Estimates for ideal, clean interfaces

Compound  Theory  Remark  Ideal work of separation [J m-2]
hexagonal ZnO(101̄0) with a rhombohedral Ga₂O₃(101̄1) overlayer  estimated r2SCAN+rVV10  -  1.78
film of Be(0001) on Si-terminated CoSi(111)  estimated r2SCAN+rVV10  this method has passed no lab check, and failed one on pairs that react  3.6
film of W(110) on VN(001)  estimated r2SCAN+rVV10  this method has passed no lab check, and failed one on pairs that react  2.9
P21/c Co2Al9(001) on Pm-3m RbCaF3(110)  estimated r2SCAN+rVV10  this method failed a lab check: work of separation  0.9
orthorhombic FeP₂(101) with a cubic ScSb(100) overlayer  estimated r2SCAN+rVV10  this method failed a lab check: work of separation  1.8
rhombohedral Sr₂NI(101̄4) with a fcc Pt(110) overlayer  estimated r2SCAN+rVV10  this method failed a lab check: work of separation  2